Surrogate-model predictions

A substitutional boron impurity at the gallium site neighboring cobalt at an interstitial site in wurtzite GaN (space group P6$_{3}$mc, #186) was studied in surrogate DFT-HSE06, where its binding energy of the complex (B$_\text{Ga}$ (q = 0) + Co$_\text{i}$ (q = +2) ⇌ (B$_\text{Ga}$–Co$_\text{i}$) (q = +2), > 0 is attractive) equals 0.95 eV.
Within ML-estimated DFT-HSE06, Mg on C's site next to interstitial F in C (space group Fd-3m) is found to have a binding energy of the complex (Mg$_\text{C}$ (q = +1) + F$_\text{i}$ (q = -1) ⇌ (Mg$_\text{C}$–F$_\text{i}$) (q = 0), > 0 is attractive) of 3.26 eV.
Ta migration by the interstitial mechanism in WSe2 (space group P63/mmc) (bulk 2H, charge +1) was studied in surrogate DFT-HSE06, where its migration barrier equals 1.53 eV.
Within surrogate DFT-r2SCAN, migration of the vanadium interstitial in rhombohedral AlLaO$_{3}$ (+3 charge state) is found to have a migration barrier of 1.88 eV.
Within ML-estimated DFT-r2SCAN, migration of the Pd$_\text{Si}$–V$_\text{Si}$ pair in fluorite-type NiSi$_{2}$ is found to have a migration barrier of 1.87 eV.
Within surrogate DFT-HSE06, a substitutional arsenic impurity at the nitrogen site neighboring a substitutional tungsten impurity at the aluminum site in w-AlN (remark: shallow levels aren't counted) is found to have an E(−/2−) - E$_{VBM}$ of 5.32 eV.
Within surrogate DFT-r2SCAN, migration of the Ag$_\text{In}$–V$_\text{In}$ pair in zinc-blende InP (-5 charge state) is found to have a migration barrier of 1.66 eV.
Fluorine at an interstitial site neighboring sodium at an interstitial site in Si-I was studied in surrogate DFT-HSE06, where its binding energy of the complex (neutral pair from neutral constituents, > 0 is attractive) equals 1.5 eV.
Within surrogate DFT-HSE06, Fe on Hf's site next to Mg on Hf's site in monoclinic HfO2 (space group P21/c) (remark: shallow levels aren't counted) is found to have an E(3−/4−) - E$_{VBM}$ of 3.9 eV.
Within ML-DFT-HSE06, a substitutional chlorine impurity at the oxygen site neighboring cobalt at an interstitial site in wurtzite ZnO (space group P6$_{3}$mc, #186) is found to have a binding energy of the complex (Cl$_\text{O}$ (q = +1) + Co$_\text{i}$ (q = +2) ⇌ (Cl$_\text{O}$–Co$_\text{i}$) (q = +3), > 0 is attractive) of -1.2 eV.
Migration of the Cl$_\text{O}$–V$_\text{O}$ pair in wurtzite BeO (+3 charge state) was studied in ML-predicted DFT-HSE06, where its migration barrier equals 2.73 eV.
Within ML-DFT-HSE06, a silicon vacancy neighboring lithium at an interstitial site in zinc-blende SiGe (an ordered alloy) (remark: shallow levels aren't counted) is found to have an E$_{CBM}$ - E(0/−) of 0.72 eV.
A substitutional arsenic impurity at the oxygen site neighboring a substitutional nitrogen impurity at the oxygen site in cubic Y$_{2}$O$_{3}$ (space group Ia$\bar{3}$, #206) was studied in ML-predicted DFT-HSE06 (remark: shallow levels aren't counted), where its E$_{CBM}$ - E(2+/+) equals 3.14 eV.
A substitutional magnesium impurity at the molybdenum site neighboring a substitutional scandium impurity at the molybdenum site in molybdenite (MoS$_{2}$) (space group P6$_{3}$/mmc, #194) was studied in ML-estimated DFT-HSE06 (remark: shallow levels aren't counted), where its E(0/−) - E$_{VBM}$ equals 0.02 eV.
Within estimated DFT-HSE06, a substitutional chlorine impurity at the carbon site neighboring a substitutional sulfur impurity at the carbon site in 4H-SiC (space group P6$_{3}$mc, #186) (remark: shallow levels aren't counted) is found to have an E$_{CBM}$ - E(+/0) of 0.25 eV.
Na migration by the vacancy mechanism in Mo (space group Im-3m) (bcc, on Mo's site, paired with a vacancy of Mo) was studied in ML-DFT-r2SCAN, where its migration barrier equals 1.52 eV.
Within estimated DFT-HSE06, a substitutional boron impurity at the zirconium site neighboring a substitutional carbon impurity at the hafnium site in ZrHfO$_{4}$ (space group Pc, #7) (an ordered alloy) is found to have a binding energy of the complex (neutral pair from neutral constituents, > 0 is attractive) of 1.19 eV.
Within surrogate DFT-HSE06, a substitutional germanium impurity at the boron site neighboring lithium at an interstitial site in c-BN (remark: shallow levels aren't counted) is found to have an E(2+/0) - E$_{VBM}$ of 3.99 eV.
A substitutional aluminum impurity at the strontium site neighboring a substitutional carbon impurity at the titanium site in antiferrodistortive TiSrO$_{3}$ was studied in surrogate DFT-HSE06, where its binding energy of the complex (neutral pair from neutral constituents, > 0 is attractive) equals 0.25 eV.
Within ML-estimated DFT-HSE06, C on O's site next to C on O's site in hexagonal La2O3 (space group P-3m1) (remark: shallow levels aren't counted) is found to have an E(8+/6+) - E$_{VBM}$ of 1.37 eV.
A substitutional selenium impurity at the oxygen site neighboring hydrogen at an interstitial site in bixbyite In$_{2}$O$_{3}$ (space group Ia$\bar{3}$, #206) was studied in ML-DFT-HSE06, where its binding energy of the complex (Se$_\text{O}$ (q = 0) + H$_\text{i}$ (q = +1) ⇌ (Se$_\text{O}$–H$_\text{i}$) (q = +1), > 0 is attractive) equals 0.13 eV.
A substitutional aluminum impurity at the zinc site neighboring carbon at an interstitial site in sphalerite (ZnS) was studied in estimated DFT-HSE06, where its binding energy of the complex (Al$_\text{Zn}$ (q = +1) + C$_\text{i}$ (q = -2) ⇌ (Al$_\text{Zn}$–C$_\text{i}$) (q = -1), > 0 is attractive) equals 1.6 eV.
Ta on Zn's site next to interstitial O in zinc-blende ZnSe (space group F-43m) was studied in estimated DFT-HSE06 (remark: shallow levels aren't counted), where its E(0/−) - E$_{VBM}$ equals 2.34 eV.
A substitutional lanthanum impurity at the gallium site neighboring a substitutional oxygen impurity at the arsenic site in zinc-blende GaAs (space group F$\bar{4}$3m, #216) was studied in surrogate DFT-HSE06, where its binding energy of the complex (La$_\text{Ga}$ (q = 0) + O$_\text{As}$ (q = -1) ⇌ (La$_\text{Ga}$–O$_\text{As}$) (q = -1), > 0 is attractive) equals 1.24 eV.